# Machine-learning estimates for known or invented materials

compound	theory	remark	electron barrier from the first layer into the second [eV]
La$_{0.5}$Y$_{0.5}$Al$_{0.25}$Ga$_{0.75}$O$_{3}$/LaAlO$_{3}$, coherently strained to (001)-oriented KTa$_{0.75}$Nb$_{0.25}$O$_{3}$	an ML model of a dielectric-dependent hybrid with spin–orbit coupling	this method failed a lab check	-0.54
Ca$_{x}$Pb$_{1-x}$SnO$_{3}$ (x = 0.5)/LaGaO$_{3}$, coherently strained to (001)-oriented SrTiO$_{3}$	an ML model of a dielectric-dependent hybrid with spin–orbit coupling	this method failed a lab check	1.29
BiYO$_{3}$/BaZr$_{x}$Sn$_{1-x}$O$_{3}$ (x = 0.5), coherently strained to (001)-oriented LaInO$_{3}$	an ML model of a dielectric-dependent hybrid with spin–orbit coupling	this method failed a lab check	1.51
NaSbO$_{3}$/KNb$_{x}$Sb$_{1-x}$O$_{3}$ (x = 0.25), coherently strained to (001)-oriented BaSnO$_{3}$	an ML model of a dielectric-dependent hybrid with spin–orbit coupling	this method failed a lab check	0.16